The numbers that follow are not calculations or measurements: all are machine-learned estimates of what the specified method would give. Some random noise has been added.

The estimated r2SCAN result for the segregation energy per atom (most stable interface position minus a position inside the semiconductor) of the LuSi/SiGe(001) heterointerface hosting a substitutional Mg atom (remark: an idealized interface) is -1.7 eV.
The estimated HSE06 data give the association energy (energy released on pairing, with all species neutral) for an extra Fe atom between lattice sites with S on the Se sublattice as its nearest neighbour in ZnSe (F-43m) as about 0.2 eV.
For MoO2(010) (tugarinovite structure) coated with Ru(0001), with N at a coverage of 1/2 ML at the boundary (remark: this method has passed no lab check, and failed one on pairs that react), we find the estimated r2SCAN+rVV10 work of separation (relaxed, with the impurity staying on whichever surface gives the lower energy) to be 1.71 J/m2.
In this work, the vacancy-dopant cluster binding energy (amount by which the neutral cluster lies below all its isolated neutral parts) for a single Zn3BV defect in silicon at the estimated HSE06 level is 5.7 eV.
The short answer is that the estimated r2SCAN+rVV10 work of separation (relaxed separated slabs minus the joined interface, per unit area, with the impurity on its preferred side) for an overlayer of Ag(001) on Al2O3(0001) (corundum structure) with P impurities at 1.0e15 cm⁻² at the buried interface (remark: this method failed a lab check: a work of adhesion's change between two substrates) is about 0.7 J/m².
The predicted relaxed work of separation for Ag(111) in contact with rhenium diboride-type ReB2(11-20) across an interface containing 13.4 atoms of Mg per square nanometre (remark: this method has passed no lab check, and failed one on pairs that react), using estimated r2SCAN+rVV10, is about 2.7 J/m2.
The estimated HSE06 number for the interstitial trapping energy (energy before capture minus energy after, neutral charge states throughout) of one H atom in an interstitial position trapped by the dopant-decorated vacancy Se2V in Si (Fd-3m) is 2.7 eV.
The short answer is that the estimated r2SCAN best-site segregation energy (interface minus semiconductor interior) for substitutional B on the Ge site at the boundary between Ge(110) and a film of Li (bcc) (remark: an idealized interface) is about -0.2 eV.
For the pair binding energy (energy of the isolated neutral defects minus that of the neutral pair) for the 1NN complex of an empty Ti lattice site with one Ta atom in place of a host Ti atom in anatase TiO2, the estimated HSE06 value is 3.4 eV.
This section concerns W at an interstitial site located at the Si(001)/amorphous Tb2O3 boundary (remark: an idealized interface; a learned potential made the glass), whose bulk-to-interface segregation energy in estimated r2SCAN is -1.3 eV.
Here the defect-defect binding energy for the nearest-neighbour pair of the H interstitial and a single Al interstitial in zinc-blende CdTe (remark: all defects neutral) is given by estimated HSE06 as 2.16 eV.
